Surrogate-model predictions

compound	functional	remark	work of separation [J/m²]
Fd-3m LaNi2 (110) on a P6_3/mmc AgCoO2 (0001) substrate	estimated r2SCAN+rVV10	this method failed a lab check: work of separation	3.84